Estimates, from a fitted model

# ML-estimated lattice constant c [Å]; ML-estimated θ_D [K]; ML-estimated thermal conductivity κ [W/(m K)]
tetragonal KZnHP2ClO7 (P41212, No. 92): 9.84 370 1.15
KSb9Ni2 (P6/mmm): 7.87 220 13.2
tetragonal La0.85Ca0.15Au0.991Sb2 (P4/nmm, No. 129): 10.90 210 9.9
FeIrW (P63/mmc): 5.53 390 18.1
rhombohedral CdRhO2 (R-3m, No. 166): 18.94 320 25.7
Cs3NiBr5 (I4/mcm): 13.77 110 0.55
tetragonal In2BO2 (I4/mmm, No. 139): 11.62 250 6.5
hexagonal Nd2Mn3Ni9P7 (P-6, No. 174): 3.387 400 4.22
Dy16Au3In10 (P-62m): 5.23 210 8.4
tetragonal KNb4O8 (I4/m, No. 87): 6.81 490 3.47
tetragonal LuIr4 (I4/m, No. 87): 5.16 250 14.7
La2MgPd2 (P4/mbm): 4.157 200 10.9
tetragonal Mo5P0.72B2.28 (I4/mcm, No. 140): 9.03 500 24.2
Co(MnO4)2 (P-3m1): 6.97 340 3.76
trigonal ZnSb2Se4 (P-3m1, No. 164): 12.20 170 0.82
hexagonal NbCoSi (P-62m, No. 189): 3.623 530 9.9
Sr2CaBi2S4F4 (I4/mmm): 18.53 260 1.24
Ba4V3SbO12 (R-3m): 24.79 370 1.18
rhombohedral KCu0.45Al0.05Mn0.01Co0.49O2 (R-3m, No. 166): 13.75 310 2.57
rhombohedral CoSnCl6 (R-3, No. 148): 17.65 210 1.29
trigonal Cs2MnRhF7 (P3121, No. 152): 8.02 250 1.05
hexagonal Na0.644Ag0.056CoO2 (P63/mmc, No. 194): 12.75 400 6.1
hexagonal Mn3Al9Sn (P63/mmc, No. 194): 7.99 470 14.6
Os0.3Ru0.7 (P63/mmc): 6.06 520 100
Ce2(Mn2Ge)3 (P-62m): 5.04 320 2.78
RbMn4Ru3O (I4/mcm): 9.84 260 5.7
tetragonal BaNi2As1.61P0.39 (I4/mmm, No. 139): 12.92 250 13.9
hexagonal Rb1.14Mg1.83Al3.555Mn1.185Si1.23O12 (P63/m, No. 176): 9.17 550 2.60
Cs2BaHg2O4 (P4/nbm): 10.65 150 0.75
rhombohedral Na3CrO3F3 (R3, No. 146): 12.85 360 2.05
tetragonal EuInS2O (P4/nmm, No. 129): 11.87 270 2.32
Rb3HoP2O8 (P-3m1): 8.36 340 1.49